Machine-learning estimates, not calculations

When a SiTe2(0001) [P-3m1]/Sb2S3(100) [Pnma] stack is calculated with ML-predicted r2SCAN+rVV10 (remark: this method failed a lab check: work of separation), the work of separation W_sep is 0.2 J/m^2.

We ran ML-predicted r2SCAN+rVV10 on a V3B4(110) [Immm]/TaB2(10-12) [P6/mmm] stack and found that its work of separation W_sep is 4.1 J/m^2.

When a Cu2GeTe3(121) [Imm2]/CdAs2(110) [I4122] stack is calculated with ML-predicted r2SCAN+rVV10 (remark: this method failed a lab check: work of separation), the work of separation W_sep is 0.8 J/m^2.

When an Ir4Si5(10-1) [P21/m]/Dy(0001) [P63/mmc] stack is calculated with ML-predicted r2SCAN+rVV10, the work of separation W_sep is 3.9 J/m^2.

When a CaO2H2(0001) [P-3m1]/SiC(111)B [F-43m] stack is calculated with ML-predicted r2SCAN+rVV10, the work of separation W_sep is 1.1 J/m^2.

We ran ML-predicted r2SCAN+rVV10 on P4/nmm ZrS(001) on Im-3m Cr(111) and found that its work of separation W_sep is 1.7 J/m^2.

We ran ML-predicted r2SCAN+rVV10 on an Ir3Si(110) [I4/mcm]/Mg(0001) [P63/mmc] stack and found that its work of separation W_sep is 4.1 J/m^2.

When P63/mmc AuSn(10-10) on Fm-3m ThSe(100) is calculated with ML-predicted r2SCAN+rVV10, the work of separation W_sep is 1.4 J/m^2.